Rough figures, taken from calculations and perturbed at random.

Here the migration barrier (along [0 0 1]) for Hf migration by the interstitial mechanism in Ga2O3 (C2/m, β-phase, charge +4) (remark: In r2SCAN a form with the displaced host atom further from the guest, or the host further rearranged, lies up to 0.4 eV below the lowest compact form) is given by approximate DFT-r2SCAN as about 0.8 eV.
Question: For interstitial F diffusion in zirconia (P21/c, monoclinic, monoclinic, q=-1) (remark: The lowest form's or the saddle's largest moves, in the smaller cell and then in HSE06, add up to over 0.8 Å, so HSE06's value is less sure), what is the migration barrier (within the (1 0 0) plane) in approximate DFT-r2SCAN? Answer: 1.6 eV.
Note that the approximate DFT-HSE06 migration barrier (along [0 0 1]) for Ni migration by the interstitial mechanism in Si2N2O (Cmc21, orthorhombic, charge +1, unpaired electrons: 1) is 0.36 eV.
Within the approximate DFT-HSE06 approximation, the migration barrier (within the (0 0 1) plane) for S migration by the interstitial mechanism in InGaAs2 (P-4m2, ordered zinc-blende, charge 0) takes the value about 0.71 eV.
Modelling interstitial Au diffusion in ordered Hf0.5Zr0.5O2 (Pc, monoclinic, ordered ferroelectric, q=-1) (remark: In r2SCAN a form with the displaced host atom further from the guest, or the host further rearranged, lies up to 0.1 eV below the lowest compact form) with approximate DFT-HSE06, one finds that the migration barrier (along [1 0 0]) is about 1.07 eV.
